Properties predicted by machine learning for materials that may not exist (not calculations):

Si0.1875Ge0.8125/Si0.625Ge0.375 on Si0.1875Ge0.8125(001) was studied in ML-HSE06+SOC (remark: this method failed a lab check), where its hole barrier from the first layer into the second equals 0.25 eV.
Within ML-HSE06+SOC, the interface of InxAl1−xN (x = 0.125) with InxAl1−xN (x = 0.0625) (substrate: Al0.125Ga0.875N(0001)) (remark: this method failed a lab check) is found to have a hole barrier from the first layer into the second of 0.08 eV.